a-La-Zr-O (cation ratio La:Zr = 81:19) by ML-r2SCAN with HSE06's shift (remark: a learned potential made the glass; this method failed a lab check) => predicted optical band gap (Tauc) 5.02 eV
a-Al$_{20.4}$Si$_{15.8}$La$_{5.4}$O$_{34.4}$N$_{23.9}$ by ML-r2SCAN with HSE06's shift (remark: a learned potential made the glass; this method failed a lab check) => predicted optical band gap (Tauc) 4.90 eV
amorphous tantalum tungsten oxide (Ta$_{0.58}$W$_{0.42}$O$_{2.71}$) by ML-r2SCAN with HSE06's shift (remark: a learned potential made the glass; this method failed a lab check) => predicted optical band gap (Tauc) 4.13 eV
amorphous Al54Hf26Sc20 oxynitride with 50% N by ML-r2SCAN with HSE06's shift (remark: a learned potential made the glass; this method failed a lab check) => predicted optical band gap (Tauc) 3.80 eV
amorphous yttrium silicon aluminum oxide (Y$_{0.48}$Si$_{0.47}$Al$_{0.05}$O$_{1.735}$) by ML-r2SCAN with HSE06's shift (remark: a learned potential made the glass; this method failed a lab check) => predicted optical band gap (Tauc) 6.25 eV
a-Al$_{16.3}$Hf$_{16.3}$Ta$_{7.2}$O$_{30.1}$N$_{30.1}$ by ML-r2SCAN with HSE06's shift (remark: a learned potential made the glass; this method failed a lab check) => predicted optical band gap (Tauc) 3.44 eV
amorphous hafnium barium oxide (Hf$_{0.56}$Ba$_{0.44}$O$_{1.56}$) by ML-r2SCAN with HSE06's shift (remark: a learned potential made the glass; this method failed a lab check) => predicted optical band gap (Tauc) 5.24 eV
amorphous B67Hf18Zr15 oxide by ML-r2SCAN with HSE06's shift (remark: a learned potential made the glass; this method failed a lab check) => predicted optical band gap (Tauc) 5.87 eV